Estimates from a network trained on simulations for known or invented materials (not simulated directly)

[ML-r²SCAN] orthorhombic NaSc3F (Pnma): shear modulus = 24.5 GPa
[ML-DD-RSH-CAM] tetragonal Hf3ZrO8 (I-42m), point defect Nb_Hf (remark: further charges may be stable): transition level above valence band (+1/0) = 4.36 eV
[ML-r2SCAN+rVV10] SrIrIn6 (P-6m2): predicted band gap = 0.00 eV
[an ML model of a learned potential] a-Ge27As22Te51: density = 5.18 g/cm³
[ML-r2SCAN with HSE06 band edges] PtSnSe (Pca21), N on Se's site (remark: further charges may be stable): transition level above valence band (0/-1) = 0.49 eV
[ML-r2SCAN+rVV10] Yb2GeS4 (Pnma): formation energy = -1.58 eV per atom
[ML-HSE] cubic InN (Fm-3m), (410) slab, from the bulk band edges: ionization energy = 5.44 eV
[ML-r2SCAN+rVV10 with HSE06 band edges] Pmn21 Cu2ZnSiS4(010) on R-3m Bi2Te3(0001): valence offset (film less substrate) = -0.39 eV